# Surrogate-model predictions for real and hypothetical materials

FrRb2Sb (Fm-3m)
functional: ML-r2SCAN+SOC
spin-splitting energy ΔE (VB): 0.00 meV

La2AuAl3 (Fmmm)
functional: ML-r²SCAN
N(E_F) with SOC: 0.74 per eV per atom

Zr₃Co₂Rh₂In₂Sb (#119)
functional: ML-BEEF-vdW
site magnetic moment (max.): 1.16 μB

ZnGeIrO₆ (#149)
functional: ML-r2SCAN shifted to the HSE06 gap
n(E ⊥ c) at 589 nm: 4.11